Estimates, from a fitted model

# ML-estimated total thermal conductivity [W/(cm K)]; ML-estimated highest phonon frequency [cm⁻¹]
Ni0.6Zn0.4I2 = 0.0123 240
BaCo2In(VO4)3 = 0.0213 930
Tl2HgGeS4 = 0.00444 390
K4V5Cd0.75Cu0.25ClO15 = 0.0150 990
BeAl1.99Cr0.01O4 = 0.312 890
Bi6Sb2MoO16 = 0.0100 860
BaCu1.25K0.75S2 = 0.0092 290
BiBrF8 = 0.0067 670
Ba0.53Sr0.47F2 [Fm-3m] = 0.0369 310
ErNb2Ni10 = 0.284 300
Ca5Sn2F18 = 0.0181 580
Eu3Si2As4 = 0.0229 400
CsCo2Cl5 [I4/mcm] = 0.0095 340
IF3 = 0.0114 600
SiAg2S3 = 0.00274 580
NdFe4Sn8As18 = 0.0122 280
Sr4ErB3O10 = 0.0156 1300
Ca3In2As4 = 0.0185 250
Ca3Fe2S5F2 = 0.0238 470
Zn0.44Be0.56Se = 0.090 520
K2Sb8O13 = 0.0178 720
LiYb0.3Y0.7F4 = 0.0315 540
MgGa2SnSe6 = 0.0119 330
Fe12P5 = 0.0439 430